ML-DFT-r2SCAN gives Ca2Cu2Ga in Cmmm an absorption of a small sphere in water (400 to 700 nm) of 32 μm²/μm³.
ML-DFT-r2SCAN predicts that Hf6PaAl2Ir6 in P-3m1 has a lowest plasma frequency of 2.0 eV.
ML-DFT-r2SCAN gives Si8Ni13Mo6IrPd2 in P4/m a volume of 12 Å³ per atom.
ML-DFT-r2SCAN gives SrIrGa in P2_13 an interband ε2 (1.5 eV) of 16.
ML-DFT-r2SCAN predicts that KCa6Zn2CuBiO9 in C2/c has a strongest infrared line of 332 cm-1.
ML-r²SCAN shifted to the HSE06 gap gives LaAlGeO5 in C2/c a birefringence at 589 nm of 0.05.
ML-r²SCAN+rVV10 predicts that CdTe(100) (F-43m) covered by CaF2(110) (Fm-3m) has an interface dipole of -1.3 eV.
ML-r²SCAN+U shifted to the HSE06 gap gives CsBaVF6 in P3m1 a refractive index at 589 nm (across c) of 1.5.
ML-DFT-r2SCAN gives VSi4MoW20 in P4mm a rms Fermi velocity of 6.5 ×10⁵ m/s.
ML-DFT-r2SCAN predicts that Y12Sc6Te2SeO36 in P-1 has a hole Frohlich coupling of 6.
ML-DFT-r2SCAN gives CS2 in Fd-3m (at 300 K) a lattice thermal conductivity of 3.6 W/(m K).
ML-r²SCAN+U shifted to the HSE06 gap gives Ca3(AsO4)2 in P2_1 an efficiency of an ideal solar cell 0.5 μm thick by direct absorption of 0 %.